| Compound | Symmetry | Method | Interband part of Im ε(ω) at a photon energy of 1 eV |
|---|---|---|---|
| Zr<sub>2</sub>Fe<sub>4</sub>LaMg | P-6m2 | ML-DFT (r2SCAN) | 41 |
| Ag<sub>2</sub>CoSc<sub>4</sub>Mg | P4/mmm | ML-DFT (r2SCAN) | 24 |
| ZnAu<sub>3</sub>Ba<sub>2</sub> | Pmm2 | ML-DFT (r2SCAN) | 18 |
| TiCrGe2 | P4/nmm | ML-DFT (r2SCAN) | 34 |